Rough figures, taken from calculations and perturbed at random

formula, symmetry, case, functional, remark, result
silicon, -, nearest-neighbor pair of a chromium interstitial and zinc at a silicon site, approximate HSE06, -, binding energy with the Fermi level at mid-gap 1.44 eV
InGaZnO4, P2/m, "missing In atom beside Mg in place of one Zn atom, an ordered alloy", approximate HSE06, the host may rearrange around Mg_Zn–v_In(0); Mg_Zn–v_In can rearrange into a lower defect; the host may rearrange around v_In(0), binding energy (positive if they attract) (between neutral defects) 0.32 eV
alpha-Al2O3, R-3c, H interstitial beside C replacing an Al atom, approximate HSE06, C_Al–H_i(-2) has rearranged away from the named sites; the host may rearrange around C_Al–H_i(-3), -2/-3 charge-state transition energy above the VBM 6.18 eV
w-AlN, -, nearest-neighbor pair of a scandium atom occupying an aluminum site and beryllium in place of one aluminum atom, approximate HSE06, -, fixed-charge binding energy for Be_Al(-1) + Sc_Al(0) → Be_Al–Sc_Al(-1) -0.03 eV